| formula | symmetry | system | theory | result |
|---|---|---|---|---|
| Sn2Ru2La2N | C2/m | (001) slab | an ML model of the study of adsorption in HSE06 (starting from r2SCAN's structures) | ΔE_ads(CO) at the HSE06 level -1.14 eV |
| La2GeP | Cmcm | (111) slab | ML-r²SCAN | Ead of O using r²SCAN -2.06 eV |
| La3ThN4 | Cmmm | (010) surface | ML-RPBE | ΔE_CO* (RPBE) -1.19 eV |
| Ga2CuLi4 | R-3m | (01-12) slab | ML-r²SCAN | r²SCAN adsorption energy of OH -1.81 eV |
| CoFe5 | Cmmm | (010) slab | ML-RPBE | energy of hydrogen adsorption with the revised Perdew–Burke–Ernzerhof (RPBE) functional -0.58 eV |
| GaPd6Sr2Ge | P-3 | (10-11) slab | ML-RPBE | energy of sulfur adsorption with the revised Perdew–Burke–Ernzerhof (RPBE) functional -1.59 eV |
| Pd2SrB6 | Immm | (013) slab | ML-r²SCAN | r²SCAN adsorption energy of H2O -0.86 eV |
| gallium monoarsenide | F-43m | (111) slab | ML-r²SCAN | Ead of H using r²SCAN 0.27 eV |
| Au2Co5Si | P6_3/mmc | (11-20) slab | an ML model of the study of adsorption in HSE06+D4 (starting from r2SCAN's structures) | ΔE_O* (HSE06+D4) 0.11 eV |
| Na5GeAs3 | C2/c | (100) slab | ML-RPBE | ΔE_CH3* (RPBE) 1.19 eV |
| Sc4AuAl12 | Im-3m | (211) surface | ML-r²SCAN | Ead of H using r²SCAN -0.59 eV |
| HfTi3O8 | C2/m | (10-1) surface | an ML model of the study of adsorption in HSE06 (starting from r2SCAN's structures) | HSE06 ΔE_ads(H) 0.06 eV |